# Surrogate-model predictions for materials that may not exist (not first-principles results)

When 1L-MoTe₂ with an amorphous Mg₀.₇Al₀.₃O₁.₁₅ overlayer is calculated with ML-r²SCAN with hybrid band edges (remark: a learned potential made the glass; this method failed a lab check), the electron barrier is 2.4 eV.

We ran ML-r²SCAN with hybrid band edges on amorphous Nb2O5 on InGaP2 (remark: a learned potential made the glass; this method failed a lab check) and found that its electron barrier is 0.6 eV.

When Si with an amorphous Er₀.₆Al₀.₄O₁.₅ overlayer is calculated with ML-r²SCAN with hybrid band edges (remark: a learned potential made the glass; this method failed a lab check; 4f levels left out), the electron barrier is 1.7 eV.

We ran ML-r²SCAN with hybrid band edges on 4H-SiC with an amorphous Sn₀.₈Dy₀.₂O₁.₉ overlayer (remark: a learned potential made the glass; this method failed a lab check; 4f levels left out) and found that its electron barrier is -1.7 eV.

When amorphous Y1O1.29N0.14 on GaAs is calculated with ML-r²SCAN with hybrid band edges (remark: a learned potential made the glass; this method failed a lab check), the electron barrier is 1.6 eV.

When 4H-SiC with an amorphous Si₀.₆Zr₀.₄O₂ overlayer is calculated with ML-r²SCAN with hybrid band edges (remark: a learned potential made the glass; this method failed a lab check), the electron barrier is 1.7 eV.

We ran ML-r²SCAN with hybrid band edges on GaN with an amorphous Si₀.₇Ta₀.₃O₁.₃₁P₀.₅₆ overlayer (remark: a learned potential made the glass; this method failed a lab check) and found that its electron barrier is 2.2 eV.

We ran ML-r²SCAN with hybrid band edges on amorphous Ga0.7Si0.3O1.65 on 4H-SiC (remark: a learned potential made the glass; this method failed a lab check) and found that its electron barrier is -0.2 eV.